crystal & functional & remark & interface separation energy [J m-2] \\
\hline
Im-3m Nb(111) on Fm-3m NaF(100) & ML-r²SCAN+rVV10 & this method failed a lab check & 0.62 \\